Rough figures, taken from calculations and perturbed at random

At the approximate HSE06 level, Ca on Hf's site next to Mg on Hf's site in monoclinic HfO2 (P21/c) (remark: the host may rearrange around Ca_Hf–Mg_Hf(-2); Ca_Hf–Mg_Hf(-4) may not be converged) shows a (4−/2−) charge transition level above the VBM of 2.13 eV.